A machine-learned model estimated all of the following values to approximate the stated functional; they are not calculations or measurements. Some random noise has been added.

Next is HfO2(001) (baddeleyite type) coated with Ta(110), with boron at a coverage of 2/3 ML at the boundary (remark: not checked against measurements), where ML-predicted r²SCAN puts the relaxed interfacial work of separation at 1.4 J m-2.
According to ML-predicted HSE, the E_bind (positive = bound) for neutral defects for Sb on O's site next to Sn on Si's site in α-quartz SiO2 (P3221) equals 0.6 eV.
The binding energy (positive if they attract) (between neutral defects) obtained with ML-predicted HSE for the Pt–N complex (Pt_i–N_O) in rutile GeO2 is 3.4 eV.
The entry for a film of Au(001) on rock salt-structured MgO(001) with sulfur at an areal density of 10.1 nm^-2 at the interface (remark: this method failed a lab check: a work of adhesion's change between two substrates) records the ML-predicted r2SCAN+rVV10 work of separation after relaxation as 0.7 J m-2.
Property: association energy (neutral pair from neutral constituents, energy cost of separating the pair); system: the vacancy-yttrium pair (V_Ga–Y_Ga) in zincblende GaSb; ML-predicted HSE value: about 0.7 eV.
The table lists the ML-predicted r²SCAN interfacial segregation energy (energy at the preferred interface site, taking the semiconductor interior as zero) for carbon on a host lattice site sitting between the Au (fcc) film and the Ge(110) surface (remark: an idealized interface) as -0.8 eV.
Q: What is the ML-predicted r²SCAN minimum segregation energy (interface minus semiconductor interior, at the most favourable site) for a single vanadium interstitial at the boundary between Si(001) and a film of CoAl (remark: an idealized interface)? A: -1.94 eV.
Within ML-predicted r2SCAN+rVV10, the relaxed work of separation (cost per unit area of detaching the film, with the impurity on the more favourable face) for Pd(111) in contact with delafossite-structured PtCoO2(01-12) across an interface containing 8.7 atoms of oxygen per square nanometre (remark: this method has passed no lab check, and failed one on pairs that react) comes to 2.0 J m-2.
With exchange and correlation described by ML-predicted r²SCAN, the dopant segregation energy for V3Pd (relaxed from COD 1523039) on Si(111) with interstitial gold at the interface (remark: an idealized interface) is -2.9 eV.
Applied to Co substituting for Ga adjacent to Cl substituting for N in wurtzite gallium nitride, ML-predicted HSE gives the binding energy (positive if they attract) (between neutral defects) as 2.0 eV.
The short answer is that the ML-predicted HSE pairing energy (> 0 is attractive) for neutral defects for substitutional Zn next to a Hf interstitial in α-germanium is about 1.7 eV.
This section concerns the CoAl(110)/Ta-terminated TaN(10-11) (tungsten carbide type) interface after the addition of an amount of magnesium equivalent to 0.19 ML (remark: this method has passed no lab check, and failed one on pairs that react), whose relaxed separation energy per unit area in ML-predicted r2SCAN+rVV10 is about 3.0 J m-2.
In this work, the segregation energy (minimum dopant energy over interface sites minus its energy within the semiconductor) for aluminum on the Si sublattice at the buried interface of a-SiO1.22N0.52-covered Si(001) (remark: an idealized interface; a learned potential made the glass) at the ML-predicted r²SCAN level is -0.78 eV.
ML-predicted HSE E<sub>b</sub> (positive if bound) for neutral pair from neutral constituents for a complex of nitrogen at the arsenic position and the fluorine interstitial in CuAu-I ordered As<sub>2</sub>GaIn (P-4m2, an ordered alloy): 1.2 eV.
Note that the ML-predicted HSE association energy for neutral defects (positive = bound) for the Cl_i–N_i complex in zinc-blende AlAs is 1.2 eV.
